Estimated by a model fitted to DFT

- I-42m V3S(110) on P-3m1 TiSe2(0001): ML-r²SCAN+rVV10 interfacial work of separation 1.63 J/m^2
- BeSiN2(010)/Sr2Ge(100): ML-r²SCAN+rVV10 interfacial work of separation 1.45 J/m^2